Predictions of a model fitted to DFT (not first-principles results).

[ML-r2SCAN] monoclinic CaY2Ag2O5 (C2/m, #12): effective mass (holes) = 2.22 m0
[ML-HSE06] monoclinic TiVO4(110) slab (C2/m, #12), from the bulk band edges: ionization potential (IP) = 7.02 eV
[ML-r2SCAN] Zr2Ti4As2H2S (P4mm): modulus of rigidity (G) = 71 GPa
[ML-G0W0 with spin-orbit coupling] tetragonal RePdPb (P-4m2, #115): predicted energy gap = 0.24 eV
[ML-r²SCAN+rVV10 with HSE06 band edges] corundum-structured indium oxide (11−20) with an yttrium (0001) overlayer: Schottky barrier to the conduction band = -0.68 eV
[ML-r2SCAN] cubic Ru5Pd2 (F-43m, #216): predicted energy gap = 0.00 eV
[ML-r2SCAN] hexagonal MnRh3Sb4(10-10) slab (P63/mmc, #194): CO adsorption energy using the regularized-restored SCAN (r²SCAN) functional = -1.44 eV
[ML-r2SCAN] tetragonal NiYON (P4/mmm, #123) (remark: without LO-TO splitting): highest-frequency Γ mode without LO–TO splitting = 550 cm⁻¹
[ML-r2SCAN] cubic SrYAl4(331) slab (F-43m, #216): surface energy σ = 1.06 J m-2
[ML-r²SCAN0] NiNbF7 (P21): εs = 5.98
[ML-RPBE] monoclinic Y2Cr2C3(001) slab (C2/m, #12): Ead of H using RPBE = -0.91 eV
[ML-r2SCAN] rhombohedral Y4FeCo7Si4B(10-11) slab (R3m, #160): surface energy σ = 1.90 J m-2
[ML-r2SCAN] Au in Al at 800 K: intergranular segregation free energy = -0.43 eV
[ML-r²SCAN+U] double perovskite LiLa2MoO6: effective mass (holes) = 7.3 m0
[ML-r²SCAN+rVV10 with HSE06 band edges] P-421m barium triselenide (100) on top of C2/c Y2MoO6 (010), fit 2: VBM of the film relative to the substrate = 2.06 eV
[ML-r²SCAN+rVV10] monolayer GaS on Nb(110): unrelaxed work of separation W_sep = 4.65 J m-2